Surrogate-model predictions

rhombohedral Ga2O3 (01-12) on wurtzite-derived Zn2PN3 (100) by ML-predicted r²SCAN+rVV10 -> work of separation 2.6 J/m²
Pm-3m NdHg(100) on P63/mmc Co(0001) by ML-predicted r²SCAN+rVV10 -> work of separation 3.3 J/m²
hexagonal MoP (0001) on cubic BaSe (100) by ML-predicted r²SCAN+rVV10 (remark: this method failed a lab check: work of separation) -> work of separation 1.5 J/m²
rutile-type RuO2 (101) on trigonal Ni2In3 (10-10) by ML-predicted r²SCAN+rVV10 -> work of separation 1.97 J/m²